{"formula": "monoclinic Ba1 Hf2 O5", "sg": "C2/m, #12", "case": "substitutional Nb impurity at the Hf site", "xc": "ML-hybrid DFT (HSE06)", "remark": "further charges may be stable", "(+/0) CTL above the VBM [eV]": 3.65}
{"formula": "monoclinic Mg1 Pt2 Sr8", "sg": "C2/m, #12", "xc": "ML-r²SCAN+rVV10", "plasma frequency [eV]": 2.10}
{"formula": "monoclinic K1 O8 V4", "sg": "C2/m, #12", "xc": "ML-hybrid DFT (HSE06)", "predicted band-gap energy [eV]": 1.17}
{"formula": "amorphous Zn63In23Ga14 oxide", "xc": "ML-DFT (r2SCAN)", "remark": "a learned potential made the glass", "ε(0)": 13.4}
{"formula": "LaLuO3/SrTiO3 heterojunction grown on GdScO3(001)", "xc": "an ML model of a dielectric-dependent hybrid+SOC", "remark": "this method failed a lab check", "conduction band discontinuity ΔE_c (positive if higher in SrTiO3) [eV]": -3.33}
{"formula": "Li7Zr4AgTe4Se24", "sg": "P2", "xc": "ML-DFT (r2SCAN)", "ε_∞ (r2SCAN)": 9.8}
{"formula": "cubic VN(100) deposited on rhombohedral CaCN2(01-12)", "xc": "ML-r²SCAN+rVV10", "remark": "this method failed a lab check", "separation work [J/m^2]": 0.76}
{"formula": "orthorhombic Cr1 V6 Zn1", "sg": "Amm2, #38", "xc": "ML-DFT (r2SCAN)", "plasma frequency [eV]": 3.41}
{"formula": "tetragonal Se1 Te1 Zn2", "sg": "I-42d, #122", "xc": "ML-DFT (r2SCAN)", "ε_∞ (r2SCAN)": 7.16}
{"formula": "K2CrCl3F", "sg": "Pna21", "xc": "ML-r²SCAN+U+rVV10", "remark": "without LO-TO splitting", "ω_max(Γ) [cm^-1]": 423}
{"formula": "monoclinic Ba2 Bi2 O5", "sg": "P21/c, #14", "case": "substitutional Pb impurity at the Bi site, at the chemical potential limit most favorable to the defect", "xc": "ML-r²SCAN with HSE06 band edges", "remark": "further charges may be stable", "formation energy (E_F = E_g/2) [eV]": 0.19}
{"formula": "monoclinic Am2 Cr1 O6 Ta1", "sg": "C2/m, #12", "xc": "ML-r²SCAN+rVV10", "shear modulus [GPa]": 77}
{"formula": "orthorhombic SiS2(010) on an orthorhombic LaGaO3(001) substrate, lattice match 2", "xc": "ML-r²SCAN+rVV10 with HSE06 band edges", "valence band discontinuity ΔE_v (positive if higher in SiS2) [eV]": 0.14}
{"formula": "trigonal Se1 Te1 Ti1", "sg": "P-3m1, #164", "xc": "ML-r²SCAN+rVV10", "shear modulus [GPa]": 20.6}
{"formula": "D0a Cu3Al(100) deposited on body-centered cubic Nb(110)", "xc": "ML-r²SCAN+rVV10", "remark": "this method failed a lab check", "separation work [J/m^2]": 3.86}
{"formula": "DyNb7Ge4Se2N14", "sg": "Pm-3m", "xc": "ML-DFT (r2SCAN)", "shear modulus [GPa]": 93}